Machine-learned estimates follow: all values approximate what the named method would give, and none is a calculation or measurement. Some random noise has been added.

Checked the surrogate r²SCAN dopant segregation energy (best interface site relative to the semiconductor interior, negative if the interface is preferred) for the WB2/Si (111) interface with C on the Si sublattice (remark: an idealized interface) and got -1.08 eV.
For substitutional In at the SiGe (001) face beneath a layer of BeCu (remark: an idealized interface), we find the surrogate r²SCAN interfacial segregation energy (energy at the preferred interface site, taking the semiconductor interior as zero) to be -0.6 eV.
Q: What is the surrogate r²SCAN interface segregation energy for Y on Si (110) with the Mg-on-Si substitution at the interface (remark: an idealized interface)? A: -1.63 eV.
Property: segregation energy (final minus initial energy as the dopant leaves the semiconductor interior for the best interface site); system: Fe at an interstitial site at the interface of SiGe (001) with an overlayer of Ca5Ge3 (remark: an idealized interface); surrogate r²SCAN value: -0.51 eV.
